Zn3Zr/a-Al2O3 stack, with 4.5 O/nm² at the interface by ML-r²SCAN (remark: a learned potential made the glass) → unrelaxed work of separation 2.97 J/m²
non-crystalline As33S28Ge26Se9Te4 by ML-HSE06 (remark: a learned potential made the glass) → predicted gap without tail states 1.93 eV
CuAu(101) on a Sc-terminated scandium diboride (0001) substrate by ML-r2SCAN+rVV10 (remark: this method failed a lab check) → work of separation 3.60 J/m²
MgCoO3 (Pnma) by ML-r2SCAN+U → shear modulus 106 GPa
tetragonal Ba3 Ga2 N1 Ni3 (P4/nmm, #129) by ML-r²SCAN → predicted band gap 0.00 eV
rhombohedral Cd1 Ga4 P4 S1 (R3m, #160), Ag(i) center, in the growth environment that most promotes this defect by ML-r2SCAN with HSE06 band edges (remark: further charges may be stable) → formation energy with Fermi level in mid gap 1.95 eV
ruthenium dioxide (110)/tungsten diselenide monolayer by ML-r2SCAN+rVV10 with HSE06 band edges (remark: this method failed a lab check) → electron barrier 1.63 eV
PtP2S6 (C2/m), F on S's site by ML-HSE06 (remark: further charges may be stable) → transition level above valence band (+1/0) 0.93 eV
palladium(110)/gallium telluride monolayer by ML-r2SCAN+rVV10 → unrelaxed work of separation 1.57 J/m²
amorphous Si74Ta17Rh9 oxynitride with 19% N by ML-r²SCAN (remark: a learned potential made the glass) → predicted gap with tail states 2.50 eV
Sb(0001) on ZnGa2O4(001) (spinel structure) by ML-r2SCAN+rVV10 with HSE06 band edges → electron barrier 1.25 eV
orthorhombic Ba3 Mg1 O4 (Cmmm, #65) by ML-r²SCAN → static dielectric constant 44.2